Approximate values: calculated results with some random noise added.

In the approximate HSE description of the Al0.5Ga0.5As/GaAs(001) heterostructure with an interfacial As atom replaced by P (1.56×10¹⁴ per cm²), the interfacial segregation energy relative to bulk Al0.5Ga0.5As is about -0.01 eV.
For the ΔE_seg (bulk Si → interface) of O as an interstitial at the interface of Si on Si0.75Ge0.25(001) (1.66×10¹⁴ per cm²) (remark: the alloy is an ordered stand-in; a nearly equal site gives another shift), approximate r²SCAN yields about -0.06 eV.
For the ΔE_seg (bulk Si → interface) of interstitial lithium at the interface of Si0.75Ge0.25 grown on (110)-oriented silicon (0.6×10¹⁴ per cm²) (remark: the alloy is an ordered stand-in), approximate r²SCAN yields about -0.10 eV.
The ΔE_seg (bulk Si → interface) obtained with approximate HSE for Se in place of Ge or Si at the interface of Si on Si0.75Ge0.25(001) (1.66×10¹⁴ per cm²) (remark: the alloy is an ordered stand-in) is about 0.00 eV.
With the approximate r²SCAN functional, the interfacial segregation energy relative to bulk InP for substitutional Te on the As or P site at the In0.5Al0.5As/InP(001) heterointerface (0.72×10¹⁴ per cm²) works out to about 0.05 eV.
Checked the approximate r²SCAN interfacial segregation energy relative to bulk Al0.25Ga0.75As for interstitial Cu at the Al0.25Ga0.75As/GaAs(001) interface (1.56×10¹⁴ per cm²) and got about -0.03 eV.
For bismuth occupying the germanium site at the interface of GaAs grown on (001)-oriented germanium (0.78×10¹⁴ per cm²), we find the approximate r²SCAN ΔE_seg (bulk Ge → interface) to be about 0.06 eV.
For S_Ge or S_Si at the Si0.75Ge0.25/Si(001) interface (1.69×10¹⁴ per cm²) (remark: the alloy is an ordered stand-in), we find the approximate r²SCAN ΔE_seg (bulk Si → interface) to be -0.05 eV.
For Bi_Ge or Bi_Si at the Si0.5Ge0.5/Ge(001) heterointerface (0.78×10¹⁴ per cm²) (remark: the alloy is an ordered stand-in), approximate r²SCAN gives the interfacial segregation energy relative to bulk Si0.5Ge0.5 as about 0.0 eV.
In the approximate r²SCAN description of Ga_Ge or Ga_Si at the Si0.5Ge0.5/Si(110) interface (1.19×10¹⁴ per cm²) (remark: the alloy is an ordered stand-in), the ΔE_seg (bulk Si → interface) is about -0.26 eV.
At the approximate HSE level, the interfacial segregation energy relative to bulk In0.5Ga0.5As for substitutional Mg on the Ga or In site at the In0.5Ga0.5As/InP(001) heterointerface (1.43×10¹⁴ per cm²) is about 0.02 eV.
For reference, the approximate HSE ΔE_seg (bulk Si → interface) for bismuth occupying the silicon site at the interface of GaP grown on (001)-oriented silicon (1.69×10¹⁴ per cm²) is about 0.03 eV.
We consider interstitial sodium at the interface of Si0.5Ge0.5 grown on (001)-oriented germanium (0.78×10¹⁴ per cm²) (remark: the alloy is an ordered stand-in), for which the approximate r²SCAN interfacial segregation energy relative to bulk Si0.5Ge0.5 is about -0.08 eV.
